All results below come from a machine-learned surrogate that estimates what the named method would give; none is a calculation or measurement. Some random noise has been added.

At the ML-estimated HSE06 level, the association energy (energy released on pairing, with all species neutral) for the P_C substitutional defect paired with Sb on the C sublattice at nearest-neighbour distance in 4H-SiC is about 0.7 eV.
For a system consisting of the 1NN complex of an empty La lattice site with the C_O substitutional defect in LaAlO3, the ML-estimated HSE06 complex binding energy (sum of the two neutral formation energies minus that of the neutral pair) is about 1.7 eV.
Entry for Ca substituting for W adjacent to the Sc_i defect in WS2 (P63/mmc) (remark: all defects neutral): ML-estimated HSE06 binding energy = 1.5 eV.
As for the 1NN complex of the C interstitial with substitutional Te on the O site in SnO2, the defect-pair binding energy (all species neutral, positive for attraction) with ML-estimated HSE06 comes out at 0.10 eV.
The ML-estimated HSE06 number for the defect binding energy (pair and separate parts all uncharged, positive means bound) of F at an interstitial site adjacent to the Au_Cd substitutional defect in CdTe is about 0.41 eV.
Entry for F at a site normally held by O and Zn at a site normally held by Ge on neighbouring sites in quartz-type GeO2 (remark: all defects neutral): ML-estimated HSE06 defect-pair binding energy = 5.1 eV.
Entry for the W_i defect immediately neighbouring substitutional P on the N site in wurtzite GaN: ML-estimated HSE06 binding energy (cost of moving the two defects far apart, all species neutral) = 1.5 eV.
System: rutile GeO2 with the Si-on-O substitution sitting right next to the C_Ge substitutional defect; functional: ML-estimated HSE06; pair dissociation energy (energy needed to split the neutral pair into isolated neutral defects): 2.7 eV.
Our ML-estimated HSE06 estimate of the neutral-pair binding energy (positive when the pair is more stable than its separate neutral parts) for the 1NN complex of a single Ag adatom with a single Zr adatom in monolayer MoS2 is about 1.9 eV.
